Rough figures, taken from calculations and perturbed at random

| Formula | Symmetry | System | Method | Remark | Result |
|---|---|---|---|---|---|
| ordered Hf0.5Zr0.5O2 | Pc | La-C pair (La_Hf–C_O), long-range-ordered alloy | approximate HSE06 | - | binding energy (energy released on pairing) for neutral defects 3.49 eV |
| zinc-blende Si0.5Ge0.5 | - | Ga-B pair (Ga_Si–B_Si), long-range-ordered alloy | approximate HSE06 | B_Si–Ga_Si(-2) can rearrange into a lower defect; B_Si(-1) can rearrange into a lower defect | binding energy (energy released on pairing) for neutral defects 0.24 eV |
| cassiterite (O2Sn) | - | vacancy-Zn pair (Vac_O–Zn_Sn) | approximate HSE06 | - | binding energy (energy released on pairing) for Zn_Sn× + Vac_O•• → (Zn_Sn–Vac_O)•• 1.19 eV |
| β-N4Si3 | - | Si-Al pair (Si_N–Al_Si) | approximate HSE06 | - | binding energy (energy released on pairing) for Al_Si× + Si_N•• → (Al_Si–Si_N)•• 2.51 eV |
| HfO2 | Pca21 | Zr-F pair (Zr_Hf–F_O) | approximate HSE06 | - | binding energy (energy released on pairing) for F_O• + Zr_Hf× → (F_O–Zr_Hf)• 0.16 eV |
| 4H-CSi | - | S-P pair (S_C–P_C) | approximate HSE06 | - | binding energy (energy released on pairing) for P_C• + S_C× + e⁻ → (P_C–S_C)× -0.42 eV |
| zinc-blende GaAs | F-43m | Si on Ga's site next to Si on Ga's site | approximate HSE06 | - | binding energy (energy released on pairing) for neutral defects -0.43 eV |
| monoclinic ZrO2 | P21/c | Ca on Zr's site next to Mg on Zr's site | approximate HSE06 | the host may rearrange around Ca_Zr–Mg_Zr(0); the host may rearrange around Ca_Zr(0) | binding energy (energy released on pairing) for neutral defects 1.01 eV |
| alpha-SnO | P4/nmm | K on Sn's site next to Y on Sn's site | approximate HSE06 | - | binding energy (energy released on pairing) for Fermi level at the valence band maximum 0.1 eV |
| diamond (C) | - | Si-Ge pair (Si_C–Ge_C) | approximate HSE06 | - | binding energy (energy released on pairing) for neutral defects -2.97 eV |
| α-Al2O3 | R-3c | Hf on Al's site next to Zn on Al's site | approximate HSE06 | Hf_Al–Zn_Al(-2) is lower with its parts further apart | binding energy (energy released on pairing) for Hf_Al′ + Zn_Al′ → (Hf_Al–Zn_Al)′′ -0.11 eV |
| Si | - | N-Sb pair (N_i–Sb_Si) | approximate HSE06 | - | binding energy (energy released on pairing) for Fermi level in the middle of the gap 0.63 eV |
| InGaZnO4 | P2/m | Ga on Zn's site next to Li on Zn's site, an ordered alloy | approximate HSE06 | - | binding energy (energy released on pairing) for neutral defects 2.91 eV |
| wurtzite ZnO | P63mc | Li on Zn's site next to Sn on Zn's site | approximate HSE06 | Li_Zn probably holds its hole too weakly here | binding energy (energy released on pairing) for Fermi level at the conduction band minimum 0.59 eV |
| beta-Ga2O3 | C2/m | Zn-Ti pair (Zn_Ga–Ti_Ga) | approximate HSE06 | - | binding energy (energy released on pairing) for neutral defects 2.93 eV |
| wurtzite AlN | P63mc | Mg on Al's site next to a vacancy of N | approximate HSE06 | - | binding energy (energy released on pairing) for Mg_Al′ + Vac_N•• → (Mg_Al–Vac_N)• 1.67 eV |
| GaP | - | O-N pair (O_P–N_P) | approximate HSE06 | - | binding energy (energy released on pairing) for neutral defects 0.45 eV |
| zinc-blende InP | F-43m | Se on P's site next to a vacancy of In | approximate HSE06 | Se_P–v_In can rearrange into a lower defect; v_In can rearrange into a lower defect | binding energy (energy released on pairing) for Se_P• + Vac_In′′ → (Se_P–Vac_In)′ 1.04 eV |
| alpha-quartz SiO2 | P3221 | vacancy of O next to interstitial H | approximate HSE06 | - | binding energy (energy released on pairing) for Fermi level at the conduction band minimum 0.37 eV |
| sinoite (N2OSi2) | - | O-B pair (O_N–B_Si) | approximate HSE06 | - | binding energy (energy released on pairing) for B_Si′ + O_N• → (B_Si–O_N)× 1.86 eV |
| MgO | - | Li-Li pair (Li_Mg–Li_Mg) | approximate HSE06 | - | binding energy (energy released on pairing) for neutral defects 0.22 eV |
| diamond-cubic Ge | Fd-3m | Al on Ge's site next to P on Ge's site | approximate HSE06 | - | binding energy (energy released on pairing) for neutral defects 1.61 eV |
| ZrSiO4 | I41/amd | F on O's site next to N on O's site | approximate HSE06 | - | binding energy (energy released on pairing) for neutral defects 4.21 eV |
| CdTe | - | vacancy-I pair (Vac_Cd–I_Te) | approximate HSE06 | - | binding energy (energy released on pairing) for I_Te• + Vac_Cd′′ → (I_Te–Vac_Cd)′ 1.23 eV |
| molybdenite (MoS2) | P63/mmc | H-P pair (H_i–P_S) | approximate HSE06 | - | binding energy (energy released on pairing) for P_S′ + H_i• → (P_S–H_i)× 1.65 eV |
| CuAu-I ordered InGaAs2 | P-4m2 | vacancy of As next to a vacancy of Ga, an ordered alloy | approximate HSE06 | v_Ga can rearrange into a lower defect | binding energy (energy released on pairing) for Fermi level at the valence band maximum 1.77 eV |
| rhombohedral LaAlO3 | R-3c | Hf on Al's site next to a vacancy of Al | approximate HSE06 | the host may rearrange around Hf_Al–v_Al(+2); the host may rearrange around v_Al(+1) | binding energy (energy released on pairing) for Hf_Al• + Vac_Al• → (Hf_Al–Vac_Al)•• -0.22 eV |
| A-La2O3 | - | O-Zr pair (O_i–Zr_La) | approximate HSE06 | the host may rearrange around Zr_La–O_i(-3) | binding energy (energy released on pairing) for Fermi level at the conduction band minimum 0.4 eV |
| HfO4Si | I41/amd | silicon–oxygen divacancy (Vac_Si–Vac_O) | approximate HSE06 | v_O–v_Si can rearrange into a lower defect; v_Si(0) can rearrange into a lower defect; v_Si can rearrange into a lower defect | binding energy (energy released on pairing) for neutral defects 6.78 eV |
| wurtzite GaN | P63mc | In on Ga's site next to Zn on Ga's site | approximate HSE06 | - | binding energy (energy released on pairing) for In_Ga× + Zn_Ga′ → (In_Ga–Zn_Ga)′ -0.2 eV |
| 2H-WS2 | P63/mmc | C on S's site next to Nb on W's site | approximate HSE06 | - | binding energy (energy released on pairing) for C_S× + Nb_W′ → (C_S–Nb_W)′ -0.57 eV |
| cubic In2O3 | - | oxygen divacancy (Vac_O–Vac_O) | approximate HSE06 | - | binding energy (energy released on pairing) for Fermi level at the conduction band minimum 0.9 eV |